## LiS₂Sb (C2/c), V(S) center, growth conditions giving the lowest defect formation energy
ML-r2SCAN with HSE06 band edges results
remark: further charges may be stable
formation energy with Fermi level in mid gap: 0.9 eV

## Y2IrCu (R-3m)
ML-r2SCAN results
resistivity at 300 K: 19 μΩ cm

## Al₂Ba₃O₆ (R3̄c)
ML-r2SCAN results
mean electron mass: 0.5 electron masses

## Ba₇F₃₀SY₆ (R3̄)
ML-r2SCAN results
mean electron mass: 13 electron masses